Machine-learning estimates, not calculations

formula	functional	remark	W_sep [J m-2]
Pd(001) on top of antifluorite-structured Na2O(111)	ML-r2SCAN+rVV10	this method failed a lab check: a work of adhesion's change between two substrates	0.75
P63/m Nb3S4(10-10) on Pm-3m TbMg(110)	ML-r2SCAN+rVV10	-	2.16